Estimates, from a fitted model

ML-estimated bandgap [electron volts]
Fe1.96Ni0.04SiSe4 | 0.76
BaTl2GeSe4 | 1.7
ErAl3S5.8Se0.2 | 3.0
hafnium iron selenide Hf0.98Fe0.02Se2 | 1.2
ordered MgSn0.5Ge0.5P2 | 2.0
CsSr0.02Ca1.98Nb3O10 | 3.5
La2SSe2 | 2.2
erbium bismuth molybdenum oxide ErBiMo2O9 | 2.8
NaSmO2 | 5.4
Cu3PS3.45Se0.55 | 2.1
Mg3Si2H3.8Cu0.2O9 | 4.7
La2PrNa3O6 | 4.8
Ho2Pd2Se3O10 | 2.3
NaAsS1.7O0.3 | 2.3
InHS2 | 3.0
B0.9Ge0.1 | 1.8